Calculated results with some random noise added

According to approximate HSE06, phosphorus at a tellurium site next to a tellurium vacancy in sphalerite ZnTe (remark: P_Te–v_Te can rearrange into a lower defect; v_Te can rearrange into a lower defect) has a binding energy (positive if they attract) (between neutral defects) of 1.2 eV.

At the approximate HSE06 level, Si at a site normally held by Sc in the first coordination shell of substitutional Si on the Sc site in C-type Sc2O3 (remark: some electrons of Si_Sc–Si_Sc(-4) may be the host's own) shows a ε(-2/-4) above the valence band maximum of 5.31 eV.

According to approximate HSE06, F on O's site next to a vacancy of Hf in monoclinic HfO2 (remark: the host may rearrange around F_O–v_Hf(+1); the host may rearrange around v_Hf(0)) has an energy lowering upon pairing, F_O(+1) + v_Hf(0) → F_O–v_Hf(+1) of -0.26 eV.

At the approximate r2SCAN level, Ga_i with charge +1 in wurtzite AlN shows a hopping barrier for long-range diffusion (within the (0 0 1) plane) of 0.38 eV.

At the approximate HSE06 level, a complex of a Hf atom occupying an Al site and Zn on the Al site in alpha-Al2O3 (R-3c) shows a neutral-state association energy of 6.63 eV.

At the approximate HSE06 level, a nearest-neighbor pair of a gallium atom occupying a titanium site and an Al_Ti substitution in rutile TiO2 (P42/mnm) (remark: sensitive to the host's soft mode; the host may rearrange around Al_Ti–Ga_Ti(+1)) shows a +1/0 level below the conduction band minimum of 3 eV.

According to approximate HSE06, a complex of substitutional Na on the Mg sublattice and the O vacancy in rock-salt MgO has a binding energy of the 0 complex of 0.65 eV.

According to approximate HSE06, a single Mg atom replacing Hf and one Y atom in place of a host Hf atom side by side in Hf0.5Zr0.5O2 in hafnia's polar orthorhombic form, with Hf and Zr in alternate (001) planes (remark: the host may rearrange around Mg_Hf–Y_Hf(+1); Mg_Hf–Y_Hf can rearrange into a lower defect) has a +1/0 ionization level above the VBM of 0.71 eV.

According to approximate HSE06, the P_N-V_N complex in wurtzite GaN has a neutral binding energy of 0.14 eV.

According to approximate HSE06, N at a P site paired with substitutional Sn on the In sublattice in zinc-blende InP (F-43m) has a thermodynamic +1/0 level above the valence band of 1.33 eV.

At the approximate HSE06 level, C at a Si site paired with C on the Si site in α-quartz SiO2 (remark: C_Si–C_Si(0) may not be converged; the host may rearrange around C_Si–C_Si(-1)) shows a distance of the 0/-1 level below the conduction band of 2 eV.

According to approximate HSE06, a Sn atom occupying a Ge site next to an extra, interstitial F atom in α-Ge has a binding energy (positive if they attract) (Sn_Ge(0) + F_i(+1) → Sn_Ge–F_i(+1)) of -0.11 eV.

According to approximate r2SCAN, C migration by the interstitial mechanism in AlAs (F-43m) (zinc-blende, charge 0, unpaired electrons: 2) (remark: The search reached its limit of time before it had tried every likely hop, so a lower path is likelier than usual; If the spin changes on the way, to 0 unpaired electrons, the barrier in r2SCAN could be as low as 0.93 eV; If the spin changes on the way, to 0 unpaired electrons, the barrier in HSE06 could be as low as 0.80 eV) has a migration barrier (in all three dimensions) of 1.58 eV.

According to approximate HSE06, mobile interstitial Pt, q = 0 in SnO (tetragonal) has a migration barrier (within the (0 0 1) plane) of 0.39 eV.

According to approximate r2SCAN, Si migration by the interstitial mechanism in GaSb (F-43m) (zinc-blende, charge 0) has an energy barrier for diffusion (excluding formation) (in all three dimensions) of 0.83 eV.

According to approximate HSE06, Ga on Sn's site next to Ga on Sn's site in rutile SnO2 has a position of the 0/-1 level above the VBM of 0.79 eV.

At the approximate HSE06 level, C_i(0) in GeO2 (α-quartz) shows an energy barrier for diffusion (excluding formation) (along [0 0 1]) of 3.15 eV.

According to approximate r2SCAN, diffusing As interstitials [-1] in BN (zinc-blende) has a hopping barrier for long-range diffusion (in all three dimensions) of 6.3 eV.

At the approximate HSE06 level, a nearest-neighbor pair of Sn on the C site and an As atom occupying a C site in diamond (remark: As_C–Sn_C(0) may not be converged) shows a binding energy (positive if they attract) (Fermi level at the conduction band's bottom) of -2.1 eV.

At the approximate HSE06 level, a complex of Al substituting for Si and N substituting for O in HfSiO4 (I41/amd) (remark: Al_Si–N_O(+6) has rearranged away from the named sites; Al_Si–N_O(+6) may not be converged; N_O(+5) may not be converged; the host may rearrange around N_O(+5)) shows a complex binding energy for total charge +6 of 4.31 eV.

According to approximate HSE06, Cl on O's site next to N on O's site in wurtzite ZnO (P63mc) has a complex binding energy for total charge +1 of 0.08 eV.

At the approximate HSE06 level, a nearest-neighbor pair of a S vacancy and a S vacancy in 2H-MoS2 (P63/mmc) shows a 0/-1 thermodynamic level (from VBM) of 0.31 eV.

According to approximate HSE06, a complex of carbon replacing an oxygen atom and yttrium at a zirconium site in monoclinic ZrO2 (remark: the host may rearrange around C_O(+4)) has a binding energy (positive if they attract) (C_O(+4) + Y_Zr(-1) → C_O–Y_Zr(+3)) of 0.92 eV.

At the approximate HSE06 level, substitutional O on the As site with one Sn atom in place of a host Ga atom as its nearest neighbour in zinc-blende GaAs shows a binding energy (positive if they attract) (Fermi level at the valence band's top) of -0.47 eV.

According to approximate HSE06, Al occupying one Si site in the first coordination shell of interstitial O in 4H-SiC has a (+1/0) level measured from the valence band maximum of -0.12 eV.

At the approximate HSE06 level, the Be_Ga-Ti_Ga pair in β-Ga2O3 shows a neutral-state association energy of 3.13 eV.

According to approximate HSE06, a cadmium vacancy beside a V_Cd vacancy in cubic CdTe (remark: v_Cd–v_Cd can rearrange into a lower defect) has a -2/-3 level relative to the VBM of 1.51 eV.

At the approximate HSE06 level, a nearest-neighbor pair of an extra, interstitial oxygen atom and a Ge_Y substitution in bixbyite Y2O3 (remark: the host may rearrange around Ge_Y–O_i(+3)) shows a +3/+2 charge-state transition energy above the VBM of 1.17 eV.

At the approximate HSE06 level, a complex of one O atom in place of a host N atom and interstitial O at nearest-neighbour separation in β-Si3N4 shows a -1/-3 level, VBM-referenced of 5.66 eV.

According to approximate HSE06, the nearest-neighbour configuration of a vacancy on the Ga sublattice and the Te-on-As substitution in In0.5Ga0.5As, with In and Ga in alternate (001) planes (the real alloy is mostly random) (remark: v_Ga can rearrange into a lower defect) has a pair binding energy at total charge -1 of 1.04 eV.

According to approximate HSE06, the 1NN complex of a vacant S site with an empty S lattice site in sphalerite (ZnS) has a binding energy of the complex formed via v_S(+2) + v_S(+2) → v_S–v_S(+4) of -2.06 eV.

At the approximate HSE06 level, the Ti interstitial with charge +2 in WS2 (P63/mmc) (bulk 2H, unpaired electrons: 2) (remark: r2SCAN's barrier changed by -0.15 eV from the smaller supercell to the larger, so it may not be converged in the cell's size) shows a rate-limiting migration barrier (within the (0 0 1) plane) of 1.19 eV.